{"compound": "Al7O12Sc", "space_group": "R3", "method": "ML-HSE06", "predicted electronic band gap [eV]": 7.4}
{"compound": "As2Ba5O9", "space_group": "P2_1", "method": "ML-HSEsol", "predicted electronic band gap [eV]": 4.0}
{"compound": "InO3Sc", "space_group": "Pnma", "method": "ML-HSE06", "predicted electronic band gap [eV]": 4.4}
{"compound": "Ca2N7S3Sc4Ti2", "space_group": "P4/mmm", "method": "ML-HSE06", "predicted electronic band gap [eV]": 0.0}